Rough figures, taken from calculations and perturbed at random

The Si interstitial with charge +4 in Al2O3 (R-3c) (corundum) was studied in approximate r2SCAN (remark: r2SCAN's barrier changed by +0.51 eV from the smaller supercell to the larger, so it may not be converged in the cell's size), where its activation energy for migration (in all three dimensions) equals 2.7 eV. Within approximate r2SCAN, migration of interstitial Co in ZrO2 (P21/c) (monoclinic, charge +3, unpaired electrons: 2) (remark: If the spin changes on the way, to 4 unpaired electrons, the barrier in r2SCAN could be as low as 2.93 eV) is found to have an activation energy for migration (within the (1 0 0) plane) of 2.94 eV. Within approximate r2SCAN, the +1 state of interstitial Na atoms in monoclinic HfO2 is found to have a migration energy (within the (-1 0 2) plane) of 2.62 eV. Within approximate r2SCAN, the interstitial Ti atom in charge state +4 in GeO2 (rutile) (remark: In r2SCAN a form with the displaced host atom further from the guest, or the host further rearranged, lies up to 0.3 eV below the lowest compact form) is found to have a migration energy (along [0 0 1]) of 1.03 eV. Vacancy-mediated Pt_Cu (V_Cu partner) in fcc Cu was studied in approximate r2SCAN, where its migration barrier (in all three dimensions) equals 1.19 eV. Sn hopping via vacancies in NiSi (Pnma) (orthorhombic, on Ni's site, paired with a vacancy of Ni) was studied in approximate r2SCAN, where its activation energy for migration (along [0 1 0]) equals 2.55 eV. Within approximate r2SCAN, interstitial Ru diffusion in InGaAs2 (P-4m2) (ordered zinc-blende, charge +1, unpaired electrons: 1) (remark: The search reached its limit of time before it had tried every likely hop, so a lower path is likelier than usual) is found to have a kinetic barrier to long-range diffusion (within the (0 0 1) plane) of 0.45 eV. Within approximate r2SCAN, O on interstitial sites in the 0 charge state in BAs (zinc-blende) is found to have a migration barrier (in all three dimensions) of 2.27 eV. Cu atom at an interstitial site [+2] in Y3Al5O12 (Ia-3d) (garnet, unpaired electrons: 1) was studied in approximate r2SCAN, where its activation energy for migration (along [1 -1 -1]) equals 0.03 eV. Within approximate DFT-r2SCAN, vanadium migration by the interstitial mechanism in SiC (F-43m) (3C, charge +2, unpaired electrons: 3) (remark: If the spin changes on the way, to 1 unpaired electrons, the barrier in r2SCAN could be as low as 2.49 eV; If the spin changes on the way, to 1 unpaired electrons, the barrier in HSE06 could be as low as 2.58 eV) is found to have a ΔE<sub>m</sub> for 3D migration of 2.71 eV. Within approximate HSE06, interstitial La diffusion in YF3 (Pnma) (orthorhombic, charge +3) (remark: In r2SCAN a form with the displaced host atom further from the guest, or the host further rearranged, lies up to 0.4 eV below the lowest compact form) is found to have an activation energy for migration (within the (1 0 0) plane) of 2.31 eV. Vanadium interstitial migration in α-quartz silica (+2 charge state, unpaired electrons: 3) was studied in approximate r²SCAN, where its Em along [0 0 1] equals 0.62 eV. Within approximate r2SCAN, mobile interstitial Ta carrying total charge +5 in HfZrO4 (Pc) (ordered ferroelectric) (remark: The r2SCAN search in the smaller supercell gave a path whose top lies 0.3 eV above this path's highest saddle in that same cell; r2SCAN's barrier changed by -0.65 eV from the smaller supercell to the larger, so it may not be converged in the cell's size) is found to have an energy barrier for diffusion (excluding formation) (along [1 0 -1]) of 2.48 eV. Within approximate r2SCAN, the +1 state of Cu in interstitial configuration in SnO2 (rutile) is found to have a migration barrier (along [0 0 1]) of 0 eV. Within approximate r2SCAN, mobile interstitial Br with charge +1 in GaP (zinc-blende) is found to have an activation energy for migration (in all three dimensions) of 0.74 eV. Fe interstitial in charge state 0 in MgO (Fm-3m) (rock-salt, unpaired electrons: 2) was studied in approximate r2SCAN, where its activation energy for migration (in all three dimensions) equals 0.38 eV. Within approximate HSE06, As atom at an interstitial site [+3] in crystalline InGaZnO4, with Ga and Zn ordered in rows is found to have a migration barrier (along [0 1 0]) of 1.64 eV. Within approximate HSE06, Si on the Al site paired with a Al vacancy in charge state -2 in wurtzite AlN is found to have a kinetic barrier to long-range diffusion (within the (0 0 1) plane) of 3.63 eV. C on N moving with a neighbouring V_N in rock-salt ZrN was studied in approximate r2SCAN, where its rate-limiting migration barrier (in all three dimensions) equals 4.42 eV. Within approximate HSE06, Au_int in the +1 charge state in bulk 2H-WS2 (remark: r2SCAN's barrier changed by -0.10 eV from the smaller supercell to the larger, so it may not be converged in the cell's size) is found to have a migration barrier (within the (0 0 1) plane) of 0.07 eV. Within approximate HSE06, the K interstitial with charge +1 in BN (zinc-blende) is found to have a migration barrier (in all three dimensions) of 1.55 eV. Within approximate r2SCAN, vacancy-mediated Mg_Be (V_Be partner) with charge -2 in BeO (P63mc) (wurtzite) is found to have a kinetic barrier to long-range diffusion (within the (0 0 1) plane) of 1.45 eV. Within approximate r2SCAN, Cr migration by the interstitial mechanism in AlAs (F-43m) (zinc-blende, charge +1, unpaired electrons: 5) is found to have a kinetic barrier to long-range diffusion (in all three dimensions) of 0.58 eV. The Pd interstitial in the 0 charge state in wurtzite GaN was studied in approximate r2SCAN, where its migration energy (within the (0 0 1) plane) equals 0.48 eV. Within approximate HSE06, Zn_Y with a neighbouring V_Y in charge state -4 in bixbyite Y2O3 (remark: The guest and the vacancy have formal charges of one sign, so they may repel, and be kept together only by the definition) is found to have a migration barrier (in all three dimensions) of 2.71 eV. As migration by the vacancy mechanism in Si2N2O (Cmc21) (orthorhombic, on N's site, paired with a vacancy of N, charge +1) was studied in approximate HSE06 (remark: The program warned of excitonic_instability at the lowest form or on the highest hop, so an electronic state may not be the lowest; At the highest saddle the closed shell isn't the lowest electronic state), where its migration barrier (along [0 0 1]) equals 4.76 eV. Vanadium migration by the interstitial mechanism in GaSb (F-43m) (zinc-blende, charge +2, unpaired electrons: 3) was studied in approximate DFT-r2SCAN, where its 3D migration barrier equals 1.21 eV. Within approximate r2SCAN, Au_i in charge state +1 in bulk 2H-WSe2 (remark: r2SCAN's barrier changed by -0.12 eV from the smaller supercell to the larger, so it may not be converged in the cell's size) is found to have an energy barrier for diffusion (excluding formation) (within the (0 0 1) plane) of 1.17 eV. Within approximate r2SCAN, C_int, q = +2 in InP (F-43m) (zinc-blende) is found to have a migration energy (in all three dimensions) of 1.38 eV. Pd_i [0] in silicon was studied in approximate r2SCAN, where its migration barrier (in all three dimensions) equals 0.27 eV. Within approximate HSE06, the Ta interstitial carrying total charge +5 in In2O3 (Ia-3) (bixbyite) (remark: In r2SCAN a form with the displaced host atom further from the guest, or the host further rearranged, lies up to 1.2 eV below the lowest compact form) is found to have a migration barrier (in all three dimensions) of 1.72 eV. The interstitial P atom [+5] in HfSiO4 (zircon-type) was studied in approximate r2SCAN (remark: r2SCAN's barrier changed by -0.31 eV from the smaller supercell to the larger, so it may not be converged in the cell's size; In r2SCAN a form with the displaced host atom further from the guest, or the host further rearranged, lies up to 0.6 eV below the lowest compact form), where its activation energy for migration (along [0 0 1]) equals 1.8 eV.